These calculated values have been blurred a little, so none is exact.

With the approximate r²SCAN functional, the (2 0 1) in-plane migration barrier (upper bound) for migration of the F_O–v_O pair in θ-alumina (singly positive) (remark: At the highest saddle the closed shell isn't the lowest electronic state) works out to 4.7 eV.
At the approximate r²SCAN level, the upper-bound migration barrier for 3D percolation for S migration by the interstitial mechanism in LaAlO3 (R-3c, rhombohedral, charge +2) is about 1.57 eV.
Note that the approximate r²SCAN upper-bound migration barrier for 3D percolation for interstitial Mn diffusion in rutile germanium dioxide (singly positive, unpaired electrons: 4) (remark: At the lowest form or the saddle a carrier is only weakly bound, and spreads over much of the supercell) is 1.79 eV.
Approximate r²SCAN upper-bound migration barrier for 3D percolation for interstitial Ru diffusion in θ-alumina (singly positive, unpaired electrons: 1): 2.4 eV.
Applied to interstitial Ar diffusion in β-gallium oxide (net charge 0), approximate r²SCAN gives the (2 0 -1) in-plane migration barrier (upper bound) as 2.49 eV.
The approximate r²SCAN functional places the upper-bound migration barrier for 3D percolation for Hf migration by the interstitial mechanism in AlN (P63mc, wurtzite, charge +4) (remark: In r2SCAN a form with the displaced host atom further from the guest, or the host further rearranged, lies up to 0.6 eV below the lowest compact form) at 2.22 eV.
With the approximate r²SCAN functional, the upper-bound migration barrier for 3D percolation for interstitial Ru diffusion in monoclinic zirconia (singly positive, unpaired electrons: 1) works out to 3.63 eV.
The approximate r²SCAN value of the upper-bound migration barrier for 3D percolation for interstitial He diffusion in 4H-silicon carbide (net charge 0) is 1.88 eV.
Note on interstitial Cu diffusion in monoclinic zirconia (singly positive): upper-bound migration barrier for 3D percolation with approximate r²SCAN is 1.95 eV.
Checked the approximate r²SCAN upper-bound migration barrier for 3D percolation for interstitial Fe diffusion in bulk 2H-molybdenum disulfide (net charge 0, unpaired electrons: 2) (remark: By the program's test, r2SCAN's top is a crossing of two electronic states, and not a smooth saddle; In r2SCAN, at the highest saddle, 1.0 electrons are in levels that lie above the host's conduction edge or under 0.15 eV below it, so they may be the host's, and the defect may not hold this charge there) and got about 3.02 eV.
Note on interstitial Au diffusion in rutile titanium dioxide (triply positive) (remark: The test that the top is a first-order saddle didn't settle): upper-bound migration barrier for 3D percolation with approximate r²SCAN is about 1.17 eV.
For K migration by the interstitial mechanism in ZrSiO4 (I41/amd, zircon-type, charge +1), the approximate r²SCAN upper-bound migration barrier for 3D percolation is about 2.00 eV.
The approximate r²SCAN result for the upper-bound migration barrier for 3D percolation of interstitial Co diffusion in bulk 2H-tungsten diselenide (net charge 0, unpaired electrons: 1) (remark: At the lowest form or the saddle a carrier is only weakly bound, and spreads over much of the supercell) is 1.7 eV.
Here the upper-bound migration barrier for 3D percolation for interstitial vanadium diffusion in β-gallium oxide (triply positive, unpaired electrons: 2) (remark: In r2SCAN a form with the displaced host atom further from the guest, or the host further rearranged, lies up to 0.2 eV below the lowest compact form) is given by approximate r²SCAN as 1.58 eV.
Entry for interstitial Fe diffusion in orthorhombic disilicon dinitride oxide (net charge 0, unpaired electrons: 2): approximate r²SCAN (1 0 0) in-plane migration barrier (upper bound) = about 2.66 eV.
For the upper-bound migration barrier for 3D percolation for interstitial N diffusion in hcp cobalt, the approximate r²SCAN value is about 1.7 eV.
